Estimated by a model fitted to DFT

Pnma NiGe (011)/Fm-3m LiCl (100) was studied in ML-r²SCAN+rVV10 (remark: this method failed a lab check: work of separation), where its separation work equals 0.3 J/m².
the RuAl (110)/TiO2-terminated cubic perovskite-type SrTiO3 (001) interface was studied in ML-r²SCAN+rVV10 (remark: this method failed a lab check: a work of adhesion's change between two substrates), where its ideal work of separation (W_sep) equals 1.7 J/m².
Within ML-r²SCAN+rVV10, Fm-3m Au (111)/I4/mcm CuAl2 (110) is found to have a separation work of 2.5 J/m².
Fm-3m Al (111)/Fm-3m Rb2PbCl6 (110) was studied in ML-r²SCAN+rVV10 (remark: this method failed a lab check: work of separation), where its separation work equals 1.2 J/m².
Within ML-r²SCAN+rVV10, Fd-3m ZrMo2 (111)/P63/mmc MoTe2 (0001) (remark: this method failed a lab check: work of separation) is found to have a separation work of 1.6 J/m².
Fm-3m Ir (100)/P213 CoSi (100) was studied in ML-r²SCAN+rVV10, where its separation work equals 4.9 J/m².
Within ML-r²SCAN+rVV10, P4/mmm CoPt (101)/C2/m NbSb2 (10-1) is found to have a separation work of 2.2 J/m².
Within ML-r²SCAN+rVV10, Fm-3m SrTe (100)/P42/mnm SnO2 (101) is found to have a separation work of 1.3 J/m².